Predictions of a model fitted to DFT for possibly hypothetical materials (not calculations)

We ran ML-r2SCAN meta-GGA on Y₂CoRu (space group Cmcm) and found that its plasma frequency is 2.4 eV. We ran an ML model of the study of adsorption in HSE06 (starting from r2SCAN's structures) on the (113) face of InRh₂Pt₁₀O₃ (space group P4/mmm) and found that its adsorption energy of CO by HSE06 is -2.1 eV. When Sr₂Mg₁₂NiSn₂As₄Rh₁₃ (space group P4̄m2) is calculated with ML-r2SCAN meta-GGA, the bulk modulus is 105 GPa. We ran ML-r2SCAN meta-GGA on VIr on amorphous HfO2 (remark: a learned potential made the glass) and found that its unrelaxed work of separation is 3.2 J/m². We ran ML-r2SCAN+rVV10 on P63/mmc K3Bi(0001) on I41/amd Mo2N(100) (remark: this method failed a lab check) and found that its work of separation is 0.9 J/m². When Zn₃BeSe₄ (space group P4̄3m) is calculated with ML-G0W0 with spin-orbit coupling, the predicted band gap is 3.3 eV. When Y₂NiSiO₆ (space group Pna2₁) is calculated with ML-r2SCAN+U (remark: without LO-TO splitting), the highest zone-center phonon is 930 cm-1. When the junction between In₀.₁₈₇₅Al₀.₈₁₂₅N and Mg₀.₀₆₂₅Zn₀.₉₃₇₅O (substrate: ZnO(0001)) is calculated with ML-HSE06+SOC (remark: this method failed a lab check), the electron barrier from the first layer into the second is -0.6 eV. When La₂CuTi₂ (space group C2/m) is calculated with ML-r2SCAN meta-GGA, the predicted band gap is 0.0 eV. We ran ML-r2SCAN meta-GGA on Sr₂Rh₁₂P₇ (space group P3̄) and found that its shear modulus is 72 GPa. When a vacant Ag site (Va_Ag) in Ag₂FeGaS₄ (space group I4̄) is calculated with ML-HSE06 hybrid DFT (remark: further charges may be stable), the transition level above valence band (0/-1) is 0.1 eV. We ran ML-r2SCAN+rVV10 on BaIrGeBi (space group P4/nmm) and found that its predicted band gap is 0.0 eV. We ran ML-r2SCAN+rVV10 on Ba₄Sr₁₂ScAsS₁₆ (space group I4/m) and found that its bulk modulus is 52 GPa. We ran ML-r2SCAN+rVV10 on non-crystalline Se₆₉Ge₂₅In₆ (remark: a learned potential made the glass) and found that its formation energy is -0.2 eV/atom. When a vacant P site (Va_P) in BaP₈ (space group P1̄) is calculated with ML-DD-RSH-CAM (remark: further charges may be stable), the transition level above valence band (0/-1) is 0.7 eV. When the (100) face of SnTe₃ (space group P2₁/m) is calculated with ML-r2SCAN+rVV10, the surface energy is 0.3 J/m2.